(001)-oriented Sr₄ON₂ surface [P2/m] / ML-PBEsol / surface energy 0.54 J/m²
PdPtAl₄ intermetallic [I4/mmm], (321)-oriented surface / ML-r2SCAN / surface energy 1.41 J/m²